Formula; Functional; Gibbs free energy of grain boundary segregation [eV]
Y-doped Ru at 550 K; ML-r²SCAN; -1.1